ZnxCd1−xTe (x = 0.0625)/HgxCd1−xTe (x = 0.375) heterojunction on a (110) In0.375Al0.625Sb substrate by ML-HSE06+SOC (remark: this method failed a lab check) -> electron barrier from the first layer into the second -0.46 eV
Hg0.4375Mg0.5625Se/GaAs0.25Sb0.75 on GaAs(110) by ML-HSE06+SOC (remark: this method failed a lab check) -> electron barrier from the first layer into the second 0.53 eV
InxGa1−xN (x = 0.0625)/AlN heterojunction on a (0001) CdO substrate by ML-HSE06+SOC (remark: this method failed a lab check) -> electron barrier from the first layer into the second 1.30 eV
GaAs1−xSbx (x = 0.6875)/AlSb heterojunction on a (001) InAs substrate by ML-HSE06+SOC (remark: this method failed a lab check) -> electron barrier from the first layer into the second 0.72 eV
In0.4375Al0.5625As0.75Sb0.25/GaAs0.8125Sb0.1875 on AlSb(001) by ML-HSE06+SOC (remark: this method failed a lab check) -> electron barrier from the first layer into the second -0.53 eV
InAs/InxGa1−xP (x = 0.875) heterojunction on a (001) GaP substrate by ML-HSE06+SOC (remark: this method failed a lab check) -> electron barrier from the first layer into the second 0.55 eV
Cd0.0625Mg0.9375Se0.9375Te0.0625/CdS1−xSex (x = 0.5625) heterojunction on a (001) GaAs substrate by ML-HSE06+SOC (remark: this method failed a lab check) -> electron barrier from the first layer into the second -1.11 eV
Si/ZnS1−xTex (x = 0.3125) heterojunction on a (110) Ge substrate by ML-HSE06+SOC (remark: this method failed a lab check) -> electron barrier from the first layer into the second 0.33 eV
In0.125Al0.875As0.5Sb0.5/InAs1−xSbx (x = 0.25) heterojunction on a (001) GaSb substrate by ML-HSE06+SOC (remark: this method failed a lab check) -> electron barrier from the first layer into the second -1.09 eV
Al0.5625Ga0.4375As0.9375Sb0.0625/AlAs1−xSbx (x = 0.3125) heterojunction on a (001) GaAs substrate by ML-HSE06+SOC (remark: this method failed a lab check) -> electron barrier from the first layer into the second -0.29 eV
In0.3125Al0.6875As0.6875P0.3125/In0.6875Al0.1875Ga0.125As on GaAs(110) by ML-HSE06+SOC (remark: this method failed a lab check) -> electron barrier from the first layer into the second -0.37 eV
AlSb/In0.625Ga0.375P0.5Sb0.5 heterojunction on a (001) InAs substrate by ML-HSE06+SOC (remark: this method failed a lab check) -> electron barrier from the first layer into the second -0.78 eV